Estimates for ideal, clean interfaces

With ML-r2SCAN+rVV10, we obtain for molybdenum phosphide (101̄1)/tantalum monoboride (111) a work of separation per unit area of 4.24 J/m^2.

Calculations on Nb₃Au(110)/tungsten carbide (112̄0) with ML-r2SCAN+rVV10 yield a work of separation per unit area of 5.2 J/m^2.

With ML-r2SCAN+rVV10, we obtain for lead(111) on palladium monosilicide (011) (remark: this method has passed no lab check, and failed one on pairs that react) an interface separation energy of 1.39 J/m^2.

Calculations on tungsten carbide (101̄0)/silver phosphate (110) with ML-r2SCAN+rVV10 (remark: this method failed a lab check: work of separation) yield a work of separation per unit area of 1.51 J/m^2.

With ML-r2SCAN+rVV10, we obtain for magnesium silicon nitride (010)/tellurium trioxide (011̄2) a work of separation per unit area of 3.32 J/m^2.

With ML-r2SCAN+rVV10, we obtain for rubidium chloride (100)/silver oxide (110) a work of separation per unit area of 0.58 J/m^2.

Calculations on YAg(100)/tellurium(101̄0) with ML-r2SCAN+rVV10 (remark: this method failed a lab check: work of separation) yield a work of separation per unit area of 3.21 J/m^2.

Calculations on Pb(001) on MgAl2O4(001) (spinel structure) with ML-r2SCAN+rVV10 (remark: this method failed a lab check: a work of adhesion's change between two substrates) yield an interface separation energy of 0.36 J/m^2.